Task: estimate the ML-r2SCAN+U and HSE06 result for Mn2Fe3P3O13 (P-4m2).
Answer: static permittivity 11.0

Task: estimate the ML-r2SCAN and r2SCAN+rVV10 result for Ca5SnTe6 (C2/m).
Answer: static permittivity 17.7